Q: What does ML-r2SCAN and r2SCAN+rVV10 give for tetragonal F<sub>2</sub>Tl in I4<sub>1</sub>/a, No. 88?
A: The electronic permittivity is 3.23.

Task: estimate the ML-DFT-r2SCAN result for triclinic Be<sub>5</sub>I<sub>12</sub>Sr in P1, No. 1.
Answer: electronic permittivity by r2SCAN 3.41

Q: What does ML-DFT-HSE06 give for CdP2O6 in C2/c?
A: The electronic permittivity is 2.53.

Task: estimate the ML-DFT-r2SCAN result for orthorhombic Bi<sub>2</sub>Cs<sub>2</sub>O<sub>5</sub>Zn in Pnma, No. 62.
Answer: electronic permittivity by r2SCAN 3.74

Task: estimate the ML-r2SCAN+U and HSE06 result for MnBi2O4 in P42/mbc.
Answer: electronic permittivity 4.66

Task: estimate the ML-DFT-HSE06 result for monoclinic Na<sub>4</sub>O<sub>18</sub> in C2/m, No. 12.
Answer: electronic permittivity 3.10

Q: What does ML-r2SCAN+U and HSE06 give for orthorhombic AsFeOSr in Cmc2<sub>1</sub>, No. 36?
A: The electronic permittivity is 7.66.

Q: What does ML-DFT-r2SCAN give for Y3CuSiSe7 in P63?
A: The electronic permittivity is 7.94.

Q: What does ML-DFT-HSE06 give for orthorhombic BiSe<sub>3</sub>Tl in Ama2, No. 40?
A: The electronic permittivity is 11.9.

Task: estimate the ML-DFT-HSE06 result for orthorhombic BrF<sub>3</sub>Ru in Cmmm, No. 65.
Answer: electronic permittivity 3.73

Q: What does ML-DFT-HSE06 give for Sr4Nb2O9 in P21/c?
A: The electronic permittivity is 3.85.

Task: estimate the ML-r2SCAN+U and HSE06 result for Mn2HfMoO8 in Fmmm.
Answer: electronic permittivity 5.44